- GaAs/SiGe (Ge fraction 0.875) heterojunction on GaAs0.5625P0.4375(001): ML-HSE06+SOC (remark: this method failed a lab check) hole barrier from the first layer into the second -0.48 eV
- hexagonal Nb12Cr2GeBi6Au3 (P6/mmm, No. 191): ML-r²SCAN estimated band gap 0.00 eV
- hexagonal IrGa2Sb (P63/mmc, No. 194): ML-r²SCAN estimated band gap 0.00 eV
- orthorhombic Au6Pd8Sn2Cu5Y (Pmmm, No. 47): ML-r²SCAN bulk modulus 151 GPa
- Ca6LaMgAg2 (Immm): ML-r²SCAN plasma frequency 2.21 eV
- rhombohedral strontium hexafluorogermanate (R-3, No. 148): ML-r²SCAN electron effective mass 0.64 electron masses
- monoclinic CaIrB2O6 (P2/c, No. 13): ML-r²SCAN hole mass 5.1 m_e
- monoclinic W2MoFe3NaO14 (Cc, No. 9): ML-r2SCAN+U formation energy -1.93 eV per atom